Estimated by a model fitted to DFT

## 413 MAX phase AlTi<sub>4</sub>N<sub>3</sub>(0001) on trigonal Ta<sub>2</sub>C(0001)
ML-predicted r2SCAN+rVV10 results
work of separation per unit area: 5.9 J/m^2

## Cu(001) bonded to Ta<sub>2</sub>O<sub>5</sub>(110)
ML-predicted r2SCAN+rVV10 results
remark: this method failed a lab check: a work of adhesion's change between two substrates
interface separation energy: 1.1 J/m^2